Surrogate-model predictions

| Crystal | Symmetry | System | Method | Remark | Result |
|---|---|---|---|---|---|
| 3C-SiC | F-43m | Be on Si's site next to O on C's site | estimated HSE | - | E_b (Be_Si^{2-} + O_C^{2+} ⇌ (Be_Si–O_C)^{0}, positive means attraction) 3.46 eV |
| baddeleyite-type hafnium dioxide | - | Zr_Hf–Ni_Hf | ML-HSE | - | E_b (Ni_Hf^{0} + Zr_Hf^{0} ⇌ (Ni_Hf–Zr_Hf)^{0}, positive means attraction) 0.02 eV |
| ZrSiO4 | I41/amd | Ga on Si's site next to Mo on Zr's site | ML-estimated HSE | - | E_b (neutral defects, positive means attraction) 3.37 eV |
| sapphire (aluminium oxide) | - | V_Al–Sr_Al | estimated HSE | shallow levels aren't counted | ε(2-/-) − E_v 2.02 eV |
| 2H-MoS2 | P63/mmc | As on S's site next to Sr on Mo's site | estimated HSE | shallow levels aren't counted | E_c − ε(0/+) 1.26 eV |
| low quartz (silicon(IV) oxide) | - | Cr_i–Cr_i | ML-estimated HSE | shallow levels aren't counted | ε(2+/3+) − E_v 1.4 eV |
| hexagonal lanthanum(III) oxide | P-3m1, trigonal | N_O–B_La | ML-predicted HSE | - | E_b (B_La^{2+} + N_O^{5+} ⇌ (B_La–N_O)^{7+}, positive means attraction) 2.39 eV |
| elemental silicon-I | - | Sc_Si–N_Si | surrogate HSE | - | E_b (N_Si^{0} + Sc_Si^{-} ⇌ (N_Si–Sc_Si)^{-}, positive means attraction) 1.45 eV |
| cubic diamond (carbon) | - | Mn_i–Te_C | surrogate HSE | shallow levels aren't counted | ε(-/0) − E_v 4.91 eV |
| cadmium(II) telluride (CdTe) | F-43m, cubic | V_Cd-mediated W_Cd diffusion, zinc-blende, q=-1 | ML-predicted r²SCAN | - | migration barrier 1.66 eV |
| wurtzite AlN | P63mc | Mn on Al's site next to S on N's site | estimated HSE | - | E_b (neutral defects, positive means attraction) 4.03 eV |
| gallium monoarsenide (GaAs) | F-43m, cubic | Fe hopping between interstitial positions, zinc-blende, q=0 | surrogate r²SCAN | - | migration barrier 0.56 eV |
| zinc-blende ZnS | F-43m, cubic | W_Zn–Ca_Zn | surrogate HSE | shallow levels aren't counted | ε(2-/-) − E_v 3.3 eV |
| diamond-cubic germanium | - | Be_i–V_Ge | ML-predicted HSE | shallow levels aren't counted | ε(-/0) − E_v 0.21 eV |
| β-gallia | C2/m, monoclinic | Na_Ga–In_Ga | ML-estimated HSE | shallow levels aren't counted | ε(-/0) − E_v 1.18 eV |
| tin(IV) oxide (SnO2) | P42/mnm, tetragonal | Re hopping between interstitial positions, rutile, q=+4 | ML-r²SCAN | - | migration barrier 1.76 eV |
| 2H-tungsten(IV) sulfide | - | Li_i–F_i | ML-predicted HSE | - | E_b (E_F at the VBM, positive means attraction) 0.65 eV |
| wurtzite GaN | P63mc | C on N's site next to Hf on Ga's site | ML-HSE | - | E_b (E_F at the VBM, positive means attraction) -0.29 eV |
| Y2O3 | Ia-3 | Sc migration by the interstitial mechanism, bixbyite, charge +1 | ML-estimated HSE | - | migration barrier 1.64 eV |
| zircon-type hafnium(IV) silicate | - | Lu_Hf–Ge_Si | ML-HSE | - | E_b (Ge_Si^{0} + Lu_Hf^{0} ⇌ (Ge_Si–Lu_Hf)^{0}, positive means attraction) 0.27 eV |
| tungsten(IV) selenide (WSe2) | P63/mmc, hexagonal | Cr hopping between interstitial positions, bulk 2H, q=+2 | estimated r²SCAN | - | migration barrier 1.02 eV |
| ordered Hf0.5Zr0.5O2 | Pc, monoclinic | Zn_Hf–Ta_Hf, long-range-ordered alloy | ML-estimated HSE | - | E_b (Ta_Hf^{3-} + Zn_Hf^{2-} ⇌ (Ta_Hf–Zn_Hf)^{5-}, positive means attraction) -0.55 eV |
| lanthanum aluminum oxide (LaAlO3) | R-3c, rhombohedral | Br hopping between interstitial positions, rhombohedral, q=-1 | ML-r²SCAN | - | migration barrier 1.19 eV |
| lithium metatantalate (LiTaO3) | R3c, rhombohedral | Ge hopping between interstitial positions, rhombohedral, q=+4 | ML-r²SCAN | - | migration barrier 2.51 eV |
| m-zirconium oxide | - | In_Zr–C_O | estimated HSE | - | E_b (neutral defects, positive means attraction) 3.12 eV |
| bixbyite In2O3 | Ia-3 | Al on In's site next to interstitial N | ML-predicted HSE | shallow levels aren't counted | ε(0/+) − E_v 2.14 eV |
| zincite (zinc monoxide) | - | Li_i–H_i | ML-HSE | - | E_b (H_i^{+} + Li_i^{+} + 2 e⁻ ⇌ (H_i–Li_i)^{0}, positive means attraction) -0.32 eV |
| β-trisilicon tetranitride | - | Zn_Si–Mn_Si | ML-HSE | - | E_b (Mn_Si^{0} + Zn_Si^{-} ⇌ (Mn_Si–Zn_Si)^{-}, positive means attraction) 1.31 eV |
| h-BN | P63/mmc | B on N's site next to Fe on B's site | ML-estimated HSE | - | E_b (E_F at midgap, positive means attraction) 1.9 eV |
| zinc-blende GaP | F-43m | N on P's site next to Sn on Ga's site | estimated HSE | - | E_b (neutral defects, positive means attraction) 0.31 eV |